crystal	symmetry	theory	mh* (∥ c) [m_e]
Y3AgSiSe7	R3	ML-r2SCAN+rVV10	2.8